Estimated by a model fitted to DFT

diamond cubic Si [Fd-3m], Pt on Si's site next to interstitial Ni
functional: estimated HSE06
remark: shallow levels aren't counted
(+1/0) thermodynamic transition level above the valence band edge: 0.25 eV

monoclinic Ga2O3, pair made of C at the Ga position and Mo at the Ga position (C_{Ga}–Mo_{Ga})
functional: surrogate HSE06
remark: shallow levels aren't counted
(+3/+2) thermodynamic transition level above the valence band edge: 1.92 eV

α-Al2O3 [R-3c], pair made of W at the Al position and Zn at the Al position (W_{Al}–Zn_{Al})
functional: ML-HSE06
remark: shallow levels aren't counted
(-1/-2) thermodynamic transition level above the valence band edge: 7.02 eV

bixbyite In2O3 [Ia-3], N on O's site next to interstitial Be
functional: estimated HSE06
remark: shallow levels aren't counted
(+3/+1) thermodynamic transition level above the valence band edge: 0.78 eV

m-HfO2, pair made of Mo at the Hf position and W at the Hf position (Mo_{Hf}–W_{Hf})
functional: ML-estimated HSE06
remark: shallow levels aren't counted
(+1/0) thermodynamic transition level above the valence band edge: 3.52 eV

ordered Hf0.5Zr0.5O2 [Pc], pair made of Ti at the Zr position and a Na interstitial (Ti_{Zr}–Na_{i}), modeled as an ordered alloy
functional: estimated HSE06
remark: shallow levels aren't counted
(+2/+1) thermodynamic transition level above the valence band edge: 0.48 eV

zinc blende InP [F-43m], pair made of Ga at the In position and Ga at the P position (Ga_{In}–Ga_{P})
functional: ML-predicted HSE06
remark: shallow levels aren't counted
(0/-1) thermodynamic transition level above the valence band edge: 0.9 eV

GaInO4Zn [P2/m], pair made of As at the O position and N at the O position (As_{O}–N_{O}), modeled as an ordered alloy
functional: ML-estimated HSE06
remark: shallow levels aren't counted
(0/-2) thermodynamic transition level above the valence band edge: 2.74 eV

4H-CSi [P6_3mc], pair made of Ti at the Si position and Zr at the Si position (Ti_{Si}–Zr_{Si})
functional: ML-predicted HSE06
remark: shallow levels aren't counted
(0/-1) thermodynamic transition level above the valence band edge: 2.85 eV

monoclinic ZrO2 [P21/c], Mg on Zr's site next to interstitial Mn
functional: surrogate HSE06
remark: shallow levels aren't counted
(-1/-2) thermodynamic transition level above the valence band edge: 4.11 eV

2H-AlN, pair made of Ge at the Al position and Nb at the Al position (Ge_{Al}–Nb_{Al})
functional: ML-predicted HSE06
remark: shallow levels aren't counted
(+1/0) thermodynamic transition level above the valence band edge: 4.3 eV

zinc blende AsGa [F-43m], pair made of La at the Ga position and the Ga vacancy (La_{Ga}–V_{Ga})
functional: estimated HSE06
remark: shallow levels aren't counted
(0/-1) thermodynamic transition level above the valence band edge: 0.26 eV

hexagonal La2O3 [P-3m1], Cd on La's site next to N on O's site
functional: estimated HSE06
remark: shallow levels aren't counted
(+6/+4) thermodynamic transition level above the valence band edge: 0.65 eV

zinc blende Si0.5Ge0.5, pair made of I at the Si position and Se at the Ge position (I_{Si}–Se_{Ge}), modeled as an ordered alloy
functional: ML-predicted HSE06
remark: shallow levels aren't counted
(+3/+1) thermodynamic transition level above the valence band edge: 0.23 eV

α-quartz O2Si, pair made of antisite O on the Si sublattice and the Si vacancy (O_{Si}–V_{Si})
functional: estimated HSE06
remark: shallow levels aren't counted
(+2/+1) thermodynamic transition level above the valence band edge: 0.62 eV

wurtzite OZn [P6_3mc], pair made of Si at the Zn position and a C interstitial (Si_{Zn}–C_{i})
functional: surrogate HSE06
remark: shallow levels aren't counted
(+2/+1) thermodynamic transition level above the valence band edge: 2.46 eV

h-BN [P63/mmc], Zr on B's site next to interstitial Li
functional: surrogate HSE06
remark: shallow levels aren't counted
(0/-1) thermodynamic transition level above the valence band edge: 5.45 eV

cubic O3Y2 [Ia-3], pair made of C at the Y position and Cl at the O position (C_{Y}–Cl_{O})
functional: ML-HSE06
remark: shallow levels aren't counted
(-2/-3) thermodynamic transition level above the valence band edge: 4.85 eV

diamond-cubic Ge [Fd-3m], Cl on Ge's site next to N on Ge's site
functional: ML-estimated HSE06
remark: shallow levels aren't counted
(+2/+1) thermodynamic transition level above the valence band edge: 0.44 eV

Cu2O [Pn-3m], Li on Cu's site next to a vacancy of Cu
functional: surrogate HSE06
remark: shallow levels aren't counted
(0/-1) thermodynamic transition level above the valence band edge: 0.41 eV

wurtzite GaN [P63mc], C on N's site next to Se on N's site
functional: ML-predicted HSE06
remark: shallow levels aren't counted
(+1/0) thermodynamic transition level above the valence band edge: 0.56 eV

rhombohedral AlLaO3, pair made of Ge at the La position and the O vacancy (Ge_{La}–V_{O})
functional: ML-predicted HSE06
remark: shallow levels aren't counted
(+3/+1) thermodynamic transition level above the valence band edge: 3.18 eV

zinc-blende AlAs [F-43m], Ta on Al's site next to Ti on Al's site
functional: ML-predicted HSE06
remark: shallow levels aren't counted
(+1/0) thermodynamic transition level above the valence band edge: 1.42 eV

sinoite (N2OSi2), pair made of C at the O position and a Cr interstitial (C_{O}–Cr_{i})
functional: ML-predicted HSE06
remark: shallow levels aren't counted
(-1/-2) thermodynamic transition level above the valence band edge: 5.58 eV